README: all listed values are machine-learned estimates of what the stated method would give and should not be cited as calculations or measurements. Some random noise has been added.

Method: surrogate HSE06; property: neutral binding energy (referenced to the two isolated neutral defects, positive if pairing is favoured); structure: an added N atom on top of the layer with an adsorbed Mo atom as its nearest neighbour in monolayer WS2; value: 3.7 eV.
Our surrogate HSE06 estimate of the complex binding energy (sum of the two neutral formation energies minus that of the neutral pair) for the product of one Ru atom in an interstitial position falling into the O vacancy in hexagonal La2O3 is 2.22 eV.
Method: surrogate HSE06; property: neutral-pair binding energy; structure: interstitial Ag with the C-on-O substitution as its nearest neighbour in α-Al2O3; value: about 5.3 eV.
Result for the nearest-neighbour pair of a single O vacancy and Be substituting for Al in θ-Al2O3, surrogate HSE06 level, pair binding strength (energy by which the neutral pair lies below its separate neutral constituents): 4.64 eV.
Evaluating the pair binding energy (energy of the isolated neutral defects minus that of the neutral pair) for one S atom in place of a host O atom paired with an extra Ti atom between lattice sites at nearest-neighbour distance in SnO (P4/nmm) with surrogate HSE06 gives 0.07 eV.
